Estimates from a network trained on simulations for real and hypothetical materials

Calculations on In3 Na3 O8 Pt1 [C2/m] with ML-r2SCAN meta-GGA yield an electron effective mass m* of 0.5 m₀.
With ML-r2SCAN+rVV10, we obtain for a (1 1 0)-oriented surface of Al1 In1 Na2 Se4 [I4̄2m] a γ_surf of 0.4 J/m².
With ML-r2SCAN+rVV10, we obtain for P63mc PbI2(0001) on F-43m GaAs(110), fit 2 (remark: this method failed a lab check) a work of separation of 0.2 J/m².
With ML-r2SCAN meta-GGA, we obtain for C21H15FO [C2] an electronic dielectric permittivity εel (r2SCAN meta-GGA) of 3.0.
With ML-r2SCAN meta-GGA, we obtain for Sr2Al2Se5 [Pbca] an electronic dielectric constant of 5.1.
Calculations on interstitial P (Pᵢ) in Ba5 P8 [Cmcm] with ML-HSE06 hybrid DFT (remark: further charges may be stable) yield a (+/0) thermodynamic transition level above the valence band edge of 0.7 eV.
With ML-r2SCAN meta-GGA, we obtain for a-NbTiSiOx (Nb:Ti:Si = 50:28:22) (remark: a learned potential made the glass) a static dielectric constant of 18.
Calculations on Au(111) on ThO2(111) (fluorite structure) with ML-r2SCAN+rVV10 with HSE06 band edges yield an n-type SBH of 3.4 eV.
With ML-r2SCAN+rVV10 with HSE06 band edges, we obtain for a film of Pm3̄m SrMg(100) on I4₁/amd YSbO₄(110) (remark: this method failed a lab check) an n-type SBH of 0.1 eV.
Calculations on a Hf₃Ni gate electrode on HfSiO₄ with ML-r2SCAN meta-GGA (remark: a learned potential made the glass) yield a work per unit area to separate the interface without relaxation of 2.9 J/m².
With ML-r2SCAN meta-GGA, we obtain for Pd1 Sb1 Sr1 [P6̄m2] an intraband plasma frequency of 4.7 eV.
With ML-DFT (PBEsol), we obtain for RaCaPu3Ni2H12 [P-3m1] a resistivity ρ at 300 K of 90 μΩ-cm.
Calculations on a-Si–Te–Se (7 at.% Si, 19 at.% Te and 74 at.% Se) with ML-r2SCAN+rVV10 (remark: a learned potential made the glass) yield a mass density of 4.4 g cm⁻³.
Calculations on a-Si–Te (15 at.% Si and 85 at.% Te) with ML-r2SCAN+rVV10 (remark: a learned potential made the glass) yield a modulus of elasticity of 18 GPa.
Calculations on the (011) surface of SrMgFe2F8 [P2/m] (from the bulk band edges) with ML-r2SCAN+U yield a valence band maximum below the vacuum level of 5.4 eV.
Calculations on the InP/MgS heterojunction on a (110) InP substrate with ML-HSE06 + spin-orbit coupling (remark: this method failed a lab check) yield a conduction band discontinuity ΔEc (positive if higher in MgS) of 0.8 eV.
With ML-r2SCAN meta-GGA, we obtain for Co1 K1 Li1 Na2 Te4 Zn1 [P1̄] an electronic dielectric permittivity εel (r2SCAN meta-GGA) of 5.6.
With ML-r2SCAN+U, we obtain for a (0 2 1)-oriented surface of O6 Sr1 W2 [C2/m] (from the bulk band edges) a valence band maximum below the vacuum level of 5.1 eV.
With ML-r2SCAN+rVV10, we obtain for P42/mnm MoO2(101) on C2/m Y2Si2O7(010) (remark: this method failed a lab check) a work of separation of 1.7 J/m².
Calculations on a F atom occupying an O lattice site (F_O) in alpha-Li₅AlO₄ with ML-r2SCAN with HSE06 band edges (remark: further charges may be stable) yield a (0/−) thermodynamic transition level above the valence band edge of 5.9 eV.
With ML-r2SCAN+rVV10, we obtain for Au(001)/Ti-terminated Ti₂AlC(0001) (remark: this method failed a lab check) a work of separation of 4.6 J/m².
Calculations on La2 Ru1 Sr1 Y1 [P4/mmm] with ML-r2SCAN meta-GGA yield a B0 of 37 GPa.
Calculations on C₂₃H₃₂O₆ [P1] with ML-r2SCAN+rVV10 yield a hole eff. mass of 16 m₀.
Calculations on Ir(001)/diamond-structured C(111) with ML-r2SCAN+rVV10 with HSE06 band edges yield an n-type SBH of 4.1 eV.
Calculations on the β-Al₁.₂₅In₀.₅Ga₀.₂₅O₃/β-(InₓGa₁₋ₓ)₂O₃ (x = 0.25) heterojunction on a (2̄01) β-Ga₂O₃ substrate with an ML model of a dielectric-dependent hybrid + spin-orbit coupling (remark: this method failed a lab check) yield a conduction band discontinuity ΔEc (positive if higher in β-In₀.₅Ga₁.₅O₃) of -0.8 eV.
With ML-HSE06 hybrid DFT, we obtain for Bi1 Ni1 Ti1 [Pmma] a predicted electronic band gap of 0.0 eV.
With an ML model of a dielectric-dependent hybrid + spin-orbit coupling, we obtain for BaTi0.5Ge0.5O3/LaAl0.5Y0.5O3 on BaTi0.5Ge0.5O3(001) (remark: this method failed a lab check) a valence band discontinuity ΔEv (positive if higher in BaTi₀.₅Ge₀.₅O₃) of 0.1 eV.
With ML-r2SCAN with HSE06 band edges, we obtain for a Hg-on-S antisite defect (Hg_S) in Hg1 Mg5 S6 [C2/c] (in the growth environment that most promotes this defect) (remark: further charges may be stable) a midgap formation energy of 2.5 eV.
Calculations on AcBMn4 [Cmcm] with ML-HSE06 hybrid DFT yield an enthalpy of formation of -0.1 eV/atom.
With ML-RPBE, we obtain for a (1 1 1)-oriented surface of Fe3 Si1 [Pm3̄m] an Ead of N using RPBE of -0.1 eV.
With ML-r2SCAN meta-GGA, we obtain for a (101̄0)-oriented surface of Co7 Yb1 [P6̄m2] a γ_surf of 1.9 J/m².
Calculations on Ti3Bi on amorphous Al2O3 with ML-r2SCAN meta-GGA (remark: a learned potential made the glass) yield a work per unit area to separate the interface without relaxation of 1.1 J/m².